# Approximate values from a learned model for known or invented materials (not calculations)

Ni2 Rh3 Sc7 Sn1 Ti1 (space group Pmm2) | ML-r2SCAN | mean linear thermal expansion at 300 K 11 ppm/K